Machine-learning estimates, not calculations

Crystal  Theory  Remark  Result
Pmmn Cu3Sn(021) on P6/mmm NbB2(10-11)  ML-r2SCAN+rVV10  -  work of interfacial separation 2.29 J m⁻²
R-3m CdCl$_{2}$(0001) on I4$_{1}$/a CaWO$_{4}$(112)  ML-r2SCAN+rVV10  -  work of interfacial separation 0.25 J m⁻²
P4/mmm MnPt(001) on P6$_{3}$/mmc Ti$_{2}$AlC(0001)  ML-r2SCAN+rVV10  -  work of interfacial separation 4.02 J m⁻²
P6$_{3}$mc PbI$_{2}$(0001) on P6$_{3}$mc BeO(10-10)  ML-r2SCAN+rVV10  -  work of interfacial separation 0.26 J m⁻²
Pbam PbZrO3(001) on I-42d MgGeAs2(001)  ML-r2SCAN+rVV10  -  work of interfacial separation 1.04 J m⁻²
Pm-3m HoRh(100) on P6$_{3}$/mmc TaS$_{2}$(0001)  ML-r2SCAN+rVV10  -  work of interfacial separation 2.8 J m⁻²
Pm-3m PrMg(110) on Fm-3m CdF$_{2}$(111)  ML-r2SCAN+rVV10  this method failed a lab check: work of separation  work of interfacial separation 2.31 J m⁻²
P6$_{3}$/mmc La(0001) on Fm-3m PtIn$_{2}$(110)  ML-r2SCAN+rVV10  -  work of interfacial separation 2.48 J m⁻²
P-62m TaN(10-10) on R-3m HgIn(01-12)  ML-r2SCAN+rVV10  -  work of interfacial separation 2.32 J m⁻²
P6$_{3}$/mmc LaSeF(10-10) on P-3m1 CaMg$_{2}$N$_{2}$(0001)  ML-r2SCAN+rVV10  -  work of interfacial separation 0.45 J m⁻²
P2/c YTaO$_{4}$(001) on Fm-3m ThO$_{2}$(110)  ML-r2SCAN+rVV10  -  work of interfacial separation 1.22 J m⁻²
P4/mmm NbIr(110) on Fm-3m Li$_{2}$Te(111)  ML-r2SCAN+rVV10  this method failed a lab check: work of separation  work of interfacial separation 1.21 J m⁻²
Im-3m K(110) on P6$_{3}$/mmc Nb$_{4}$AlC$_{3}$(0001)  ML-r2SCAN+rVV10  -  work of interfacial separation 0.87 J m⁻²
I4$_{1}$/a CaWO$_{4}$(001) on Fd-3m La$_{2}$Sn$_{2}$O$_{7}$(100)  ML-r2SCAN+rVV10  -  work of interfacial separation 0.85 J m⁻²
I4/mmm Gd$_{2}$BiO$_{2}$(101) on R-3c IrF$_{3}$(01-12)  ML-r2SCAN+rVV10  this method failed a lab check: work of separation  work of interfacial separation 2.72 J m⁻²
I4/mcm CuAl$_{2}$(101) on Cmcm MgTi$_{2}$O$_{5}$(001)  ML-r2SCAN+rVV10  this method failed a lab check: work of separation  work of interfacial separation 1.43 J m⁻²
Pm-3m BaNbO$_{3}$(100) on P-6m2 TaN(10-10)  ML-r2SCAN+rVV10  -  work of interfacial separation 2.28 J m⁻²
P6$_{3}$/mmc Ti$_{2}$AlN(0001) on P2$_{1}$/c Mg$_{3}$P$_{2}$O$_{8}$(011)  ML-r2SCAN+rVV10  this method failed a lab check: work of separation  work of interfacial separation 1.12 J m⁻²
F-43m AlP(100) on C222$_{1}$ Y$_{3}$TaO$_{7}$(010)  ML-r2SCAN+rVV10  -  work of interfacial separation 1.63 J m⁻²
P4$_{1}$32 Nb$_{3}$Al$_{2}$C(110) on Pm-3m Ni$_{3}$Si(100)  ML-r2SCAN+rVV10  -  work of interfacial separation 4.64 J m⁻²
Pm-3m Ti$_{3}$AlN(110) on Pn-3m Ag$_{2}$O(110)  ML-r2SCAN+rVV10  this method failed a lab check: work of separation  work of interfacial separation 6.13 J m⁻²
Fd-3m YRh$_{2}$(111) on P-3m1 SrMg$_{2}$As$_{2}$(0001)  ML-r2SCAN+rVV10  this method failed a lab check: work of separation  work of interfacial separation 2.08 J m⁻²
P6$_{3}$/mmc Re(0001) on P6$_{3}$/mmc Ru(10-11)  ML-r2SCAN+rVV10  -  work of interfacial separation 6.17 J m⁻²
Pn-3m Cu$_{2}$O(111) on P3$_{1}$21 Se(10-10)  ML-r2SCAN+rVV10  -  work of interfacial separation 0.84 J m⁻²
P-6m2 MoP(0001) on Fm-3m Rh(111)  ML-r2SCAN+rVV10  -  work of interfacial separation 5.57 J m⁻²
Pm-3m Ti3AlN(100) on Cmcm SnSe(010)  ML-r2SCAN+rVV10  this method failed a lab check: work of separation  work of interfacial separation 1.55 J m⁻²
P63/mmc Ta3AlC2(0001) on P-3m1 ZrS2(0001)  ML-r2SCAN+rVV10  this method failed a lab check: work of separation  work of interfacial separation 2.12 J m⁻²
Ru(0001)–Sn-terminated orthorhombic perovskite-structured SrSnO$_{3}$(010) interface  ML-r2SCAN+rVV10  this method failed a lab check: a work of adhesion's change between two substrates  work of separation (WoS) 2.29 J m⁻²
I4/m Nb$_{5}$Se$_{4}$(110) on I4/mcm Ni$_{2}$B(110)  ML-r2SCAN+rVV10  -  work of interfacial separation 2.43 J m⁻²
P-62m CaAgAs(10-10) on R-3m Bi2Te2Se(0001)  ML-r2SCAN+rVV10  -  work of interfacial separation 0.7 J m⁻²
I4/m Ti5Te4(100) on P3121 GaPO4(10-10)  ML-r2SCAN+rVV10  this method failed a lab check: work of separation  work of interfacial separation 0.64 J m⁻²
TiAl(101) on W2C(101) (ζ-Fe2N structure)  ML-r2SCAN+rVV10  this method has passed no lab check, and failed one on pairs that react  work of separation (WoS) 4.41 J m⁻²